Task: estimate the ML-HSE06+SOC result for the ZnSSe (Se fraction 0.875)/Al0.875Ga0.125As0.8125P0.1875 heterojunction grown on GaP(001) (remark: this method failed a lab check).
Answer: valence band offset of the first layer with respect to the second layer -0.49 eV